1. Zn<sub>10</sub>MgLa (Pmmm): ML-r2SCAN meta-GGA (remark: without LO-TO splitting) highest-frequency Γ mode without LO–TO splitting 248 cm⁻¹
2. Fe(H2AsO2)3 (R-3): ML-r2SCAN+rVV10 (remark: without LO-TO splitting) highest-frequency Γ mode without LO–TO splitting 2578 cm⁻¹